Output of a DFT surrogate for known or invented materials

At the ML-r2SCAN level, a Ni₃Ge/CdTe(001) stack shows an interface energy E_int of 1.14 J m-2.

According to ML-r2SCAN, a ScPd₂Ga/AlN(0001̄) stack has an interface energy E_int of 1.42 J m-2.

At the ML-r2SCAN level, ScNi2Ga on GaP(001) shows an interface energy E_int of 0.09 J m-2.

At the ML-r2SCAN level, an Y₂C/Si(110) stack shows an interface energy E_int of -0.30 J m-2.

At the ML-r2SCAN level, a Nb₃Au/β-Ga₂O₃(010) stack shows an interface energy E_int of 0.48 J m-2.

At the ML-r2SCAN level, a VNi₃/ZnO(0001̄) stack shows an interface energy E_int of 0.58 J m-2.

According to ML-r2SCAN, a RuB₂/CdZnTe₂(001) stack has an interface energy E_int of 1.58 J m-2.

At the ML-r2SCAN level, a ZrRu₂/Ga₂AsSb(001) stack shows an interface energy E_int of 0.37 J m-2.